Approximate values: calculated results with some random noise added.

System: the Si₀.₅Ge₀.₅/Si(001) heterostructure with an interfacial Ge or Si atom replaced by Zn (areal density 1.69 × 10¹⁴ cm⁻²) (remark: the alloy is an ordered stand-in); functional: approximate r2SCAN meta-GGA; partitioning energy (bulk Si₀.₅Ge₀.₅ minus bulk Si): about -0.48 eV.
The approximate r2SCAN+rVV10 prediction for the work per unit area to rigidly separate the interface of the Pd(111)–PtSe₂ monolayer interface is about 1.8 J/m2.
If approximate HSE06 hybrid DFT is used for S on O's site next to Sr on Hf's site in monoclinic HfO2 (P21/c) (remark: the host may rearrange around Sr_Hf(0)), the resulting pairing energy (neutral pair from neutral constituents, energy cost of separating the pair) is 3.3 eV.
The table lists the approximate HSE06 + SOC band offset CBM(second layer) − CBM(first layer) for Al0.6875Ga0.3125P/GaAs on AlAs0.4375P0.5625(001) as 0.45 eV.
Next is interstitial bromine at the interface of germanium grown on (001)-oriented Si₀.₂₅Ge₀.₇₅ (areal density 1.59 × 10¹⁴ cm⁻²) (remark: the alloy is an ordered stand-in), where approximate r2SCAN meta-GGA puts the ΔE_seg (Si₀.₂₅Ge₀.₇₅ bulk → interface) at about -0.18 eV.
What does approximate r2SCAN meta-GGA give for the highest transition state energy for dopant hopping of diffusion of hafnium-site silicon via hafnium vacancies in HfO₂ (No. 29, polar orthorhombic, 4- charge state)? about 2.50 eV.
The upper-bound migration barrier for 3D percolation that approximate r2SCAN meta-GGA assigns to diffusion of oxygen-site carbon via oxygen vacancies in SiO₂ (No. 154, α-quartz, 2- charge state) (remark: The r2SCAN search in the smaller supercell gave a path whose top lies 0.4 eV above this path's highest saddle in that same cell; In r2SCAN a form with the empty site further from the guest, or the host further rearranged, lies up to 0.8 eV below the lowest compact form; The r2SCAN search in 72 sites also met a path whose top is at only about 4.2 eV; The lowest form's or the saddle's largest moves, in the smaller cell and then in HSE06, add up to over 0.8 Å, so HSE06's value is less sure) is 5.12 eV.
For the hexagonal GaN(112̄0)/cubic GaP(100) interface, the approximate r2SCAN+rVV10 with HSE06 band edges band offset CBM(film) − CBM(substrate) is 0.25 eV.
The approximate r2SCAN meta-GGA value of the 3D migration barrier for interstitial platinum (Ptᵢ) diffusion in GaAs (No. 216, zinc-blende, neutral charge state) is about 0.21 eV.
Note on the orthorhombic Pb₃O₄(100)/tetragonal SnO₂(110) interface: band offset CBM(film) − CBM(substrate) with approximate r2SCAN+rVV10 with HSE06 band edges is about 0.71 eV.
The value we adopt for the approximate r2SCAN+rVV10 with HSE06 band edges band offset VBM(bottom layer) − VBM(top layer) of a bilayer with ZrSSe on top of WSSe (remark: this method failed a lab check: barrier for holes) is 0.7 eV.
The value we adopt for the approximate PBE0 pairing energy (Al_Zr[−] + C_O[6+] -> (Al_Zr-C_O)[5+], energy cost of separating the pair) of the aluminum–carbon complex (Al_Zr–C_O) in baddeleyite (ZrO₂) (remark: the host may rearrange around Al_Zr–C_O(+5); Al_Zr–C_O(+5) may not be converged; C_O(+6) may not be converged) is about 2.35 eV.
